Surrogate-model predictions

surrogate HSE06 gives a tellurium atom occupying a carbon site next to a carbon vacancy in 4H-SiC (remark: shallow levels aren't counted) a 0/-1 level relative to the VBM of 2.89 eV. surrogate HSE06 gives the K_i defect immediately neighbouring Li occupying one Ga site in wurtzite GaN (remark: shallow levels aren't counted) a thermodynamic 0/-1 level above the valence band of 0.67 eV. ML-HSE06 predicts that Mn_i in charge state 0 in ZrO2 (monoclinic) has an activation energy for migration of 2.49 eV. surrogate r2SCAN gives the +2 state of C(i) in monoclinic HfO2 a rate-limiting migration barrier of 1.35 eV.